Output of a DFT surrogate for possibly hypothetical materials (not calculations)

the (010) CsNdZnTe₃ surface [Cmcm, no. 63] was studied in ML-DFT (r2SCAN) (remark: 4f levels left out), where its ionization potential equals 3.09 eV. Within ML-DFT (r2SCAN), the (11-1) SiCBr₃F₃ surface [C2/m, no. 12] is found to have an ionization potential of 7.55 eV.